Estimates, from a fitted model

ML-estimated bulk modulus K [GPa]:
NbTiScZr 85
LaLiF4 77
Al2Fe3OF11 97
ZnH 49.4
RuNiReMn 243
Ti3N4 252
V3LaGe 95
BiHfTe (P4/nmm) 64